Calculated results with some random noise added

polar orthorhombic hafnium(IV) oxide in Pca21, Sc–H defect pair (Sc_Hf–H_i)
functional: approximate HSE06
transition level ε(+1/0) measured down from the CBM: 5.89 eV

α-aluminum(III) oxide, Ga–Zn defect pair (Ga_Al–Zn_Al)
functional: approximate HSE06
transition level ε(+1/0) measured down from the CBM: 7.68 eV